Surrogate-model predictions

When the As–Ga complex (AsN–GaAl) in AlN is calculated with surrogate HSE06 hybrid DFT (remark: shallow levels aren't counted), the (3+/2+) level relative to the valence band maximum is 0.48 eV.